ML estimates for known or invented materials

## monoclinic Cs₂SrThSe₄ [P2/m]
ML-r²SCAN+rVV10 results
hole mass: 1.10 m_e

## orthorhombic C₄H₁₆F₆N₂Sn [Pnnm]
ML-r²SCAN+rVV10 results
hole mass: 8.9 m_e

## monoclinic La₆Te₅(131) surface [C2/m]
ML-r²SCAN+rVV10 results
work function: 2.75 eV

## orthorhombic Y₂GeO₄(100) surface [Pnma]
ML-r2SCAN results
ionization potential: 5.20 eV

## monolayer SnSe on TaS2
ML-r²SCAN+rVV10 with HSE06 band edges results
remark: this method failed a lab check
electron barrier: 1.57 eV

## tetragonal Y₂Sc₄Ge₃O₂ [I4/mmm]
ML-r2SCAN results
estimated band gap: 0.00 eV

## cubic Cr [Im3̄m], dilute Sr impurity
ML-r2SCAN results
heat of solution from its element: 5.48 eV

## monoclinic Pr₃P₂ [C2/m]
ML-PBEsol results
shear modulus: 30.8 GPa